# Learned estimates of DFT results for known or invented materials

| compound | symmetry | theory | result |
|---|---|---|---|
| Ca$_{3}$Pd$_{7}$ | Cmmm | ML-r²SCAN | free-carrier plasma energy without interband screening 3.6 eV |
| CoFe$_{2}$Ni | Cm | ML-r²SCAN | Fermi-surface rms average of v$_{F}$ 5.0 ×10⁵ m/s |
| Y$_{5}$Fe$_{2}$In$_{4}$ | Pbam | ML-r²SCAN | cohesive energy per atom with spin-orbit coupling (SOC) 3.9 eV/atom |
| Ag$_{2}$H$_{18}$C$_{33}$N$_{18}$ | P2/c | ML-r2SCAN+rVV10 shifted to the HSE06 gap | ideal solar cell efficiency η (thickness L = 0.5 μm, direct absorption) 3 % |